Estimated by a model fitted to DFT

At the estimated r2SCAN+rVV10 level, Cmcm TaB(010) on top of Fm-3m NaI(100) (remark: this method failed a lab check: work of separation) shows a work of separation of 0.8 J/m². According to estimated r2SCAN+rVV10, Cmce CoGe2(201) on top of Pm-3m CoGa(110) has a work of separation of 3.1 J/m².